Machine-learning estimates, not calculations

Fd-3m LiZn(111) on P63/mmc WS2(0001)
functional: ML-predicted r2SCAN+rVV10
remark: this method failed a lab check: work of separation
work of separation: 0.7 J/m²

Nb (110) on top of LuRh2 (100)
functional: ML-predicted r2SCAN+rVV10
work of separation: 4.2 J/m²

rhombohedral CuAlO2 (01-12) on top of LaInO3 (001)
functional: ML-predicted r2SCAN+rVV10
work of separation: 1.7 J/m²